ML-r²SCAN+rVV10 gives monolayer MoSi2N4 on TaC(100) a rigid work of separation of 0.5 J/m2.